Surrogate-model predictions

film of P4/mmm Ba2Nb5O9(001) on P63mc MoN(10-10) | ML-estimated r²SCAN+rVV10 | work per unit area to separate the interface into two free surfaces: 2.14 J m-2
Ca(111) on top of Re-terminated ReB2(0001) | ML-estimated r²SCAN+rVV10 (remark: this method has passed no lab check, and failed one on pairs that react) | reversible work per unit area to separate the interface into two free surfaces: 2.42 J m-2